Estimates, from a fitted model

For each compound: ML-estimated Vickers hardness [GPa]; ML-estimated total thermal conductivity [W/(m K)]; ML-estimated characteristic Debye temperature [K]
La7Ho2GaAs2O20: 6.9 1.8 400
SmEuAgS3: 1.9 1.1 240
BGeMn2: 9 12 520
Gd2Pt17: 2.4 29 240
Fe4Hf4Si7: 12 4.5 440
Cd3S2Cl2: 0.75 1.1 200
HfNbTiRuY: 4.3 17 260
Al2GaSb2As: 4.6 9 310
Co21Sn2B6: 9 9 420
In2ZrCoRu2Al3: 7.2 12 360
NdNiSb: 4.0 6.1 260
Fe0.9Si2Ir0.1: 12 10 690
Ga3I: 1.4 7.5 190
Ca0.4La0.6B6: 30 46 860
Cr0.8Zr0.2: 8 16 430
CdGe2Nd2: 4.1 11 280